Estimates, from a fitted model

# ML-estimated bandgap [eV]; ML-estimated Debye temperature θ_D [K]; ML-estimated formation enthalpy [eV/atom]; ML-estimated high-frequency dielectric constant
La4PO3F3 2.2 340 -3.7 4.70
K3Ta2SbS11 2.1 197 -0.9 5.0
I4_1/amd CeV2YO8 2.3 426 -3.2 3.92
CsCdSiO3F 4.9 300 -2.6 2.69
Ta2CuS6 0.8 252 -0.9 14.9
Cs2NaEr0.1Sc0.9Cl6 5.7 212 -2.4 2.80
InO6VSr1.94Ba0.06 2.7 445 -2.8 4.32
CaS3Sn 1.8 303 -1.3 6.5
Sr3V2(SeO4)4 2.7 330 -2.0 3.62
P2_1/c NaNd(PS3)2 2.8 252 -1.1 5.4
TlBi0.1Sb0.9Se2 0.62 158 -0.32 17.5
BaTa4O11 4.1 304 -3.2 4.57
LiGa0.79In0.21Te2 1.9 188 -0.70 6.5
Cs1.98K0.02CdSn3Se8 2.0 145 -0.74 5.4
Si0.34Ge0.66 1.0 428 -0.04 13.7
Mn0.06Fe0.94N 0.63 498 -0.22 14.0
BaSrZnO6S 5.6 373 -2.5 3.13
Cs2NaAlCl6 7.1 204 -2.2 2.69
Mn3AgSi2O6 3.8 441 -2.2 3.80
TaRb3Se4 2.7 127 -1.3 3.86
Sn0.3Ge0.7Se 1.0 203 -0.34 15.2
Li2EuGeS1.6O2.4 2.6 365 -2.2 3.90
In3NdSe6 1.0 206 -1.0 9.0
Ca2SnTeO7 4.3 533 -2.4 3.62
NaCd2Al0.3In0.7Se4 2.2 183 -0.9 5.4
Ag0.304Ba0.016Bi2Se3 0.58 159 -0.32 18.5
CsLaSiS4 4.0 208 -1.7 4.58
Fe2.8012Tl0.1788O4 1.9 506 -1.7 6.3
Zn2Cr5AsS12 1.2 356 -0.8 8.5
Pnma Sb0.8Bi0.2SeI 1.5 135 -0.29 10.6
CdBiO2F 3.1 243 -1.6 4.36
S0.85Te0.15 2.2 176 -0.01 6.3